Estimates, from a fitted model

For each compound: ML-estimated bandgap [electron volts]; ML-estimated bulk modulus [GPa]; ML-estimated Debye temperature [K]; ML-estimated total thermal conductivity [W/m·K]
InCuSe2.05, 1.01 56 220 5.8
InAs0.87P0.13, 0.47 60 250 10.2
CaMn3O4, 3.43 135 540 5.3
Hg3PBrO4, 2.99 58 180 1.10
CsIn2AgSe4, 1.58 23.9 150 0.54
MoCd2FeTeO8, 2.72 66 290 1.16
Cs3La2SnCl11, 4.50 18.5 160 0.417
Sn0.78Ge0.22Se (Pnma, orthorhombic), 0.94 33.9 190 0.96